Q: What does ML-r2SCAN+rVV10 give for Al(111) on top of W2C(111) (ζ-Fe2N type) (remark: this method failed a lab check)?
A: The Young's contact angle is 0 degrees.

Q: What does ML-r2SCAN + spin-orbit coupling give for K6CaBr2Cl6 (space group Fm-3m, #225)?
A: The spin-splitting coefficient α_VB is 0.0000 eV Å.

Q: What does ML-DFT (r2SCAN) give for Fe2Al2Si3 (space group C2/m, #12)?
A: The minimum plasma energy ħω_p is 1.99 eV.

Task: estimate the ML-DFT (r2SCAN) result for Zn2PtO4 (space group P-1).
Answer: ZPE 65.3 meV atom⁻¹

Q: What does ML-DFT (r2SCAN) give for Be8Co5Cu4Ni4Pd (space group I4/mmm, #139)?
A: The maximum local magnetic moment is 1.60 Bohr magnetons.

Task: estimate the ML-r2SCAN+rVV10 result for Ca5Hf4S13 (space group I4/mmm, #139).
Answer: mean sound velocity v_m 3.12 km s⁻¹

Task: estimate the ML-DFT (r2SCAN) result for Ta4PdMo3 (space group Pmmm, #47).
Answer: density of states at the Fermi level 0.626 per eV per atom

Q: What does ML-DFT (r2SCAN) give for Ba2LaCu5Se6 (space group C2/m, #12) (T/K = 300)?
A: The upper cut-off frequency enclosing 50% of the integrated spectral thermal conductivity κ(ω) is 30.2 cm⁻¹.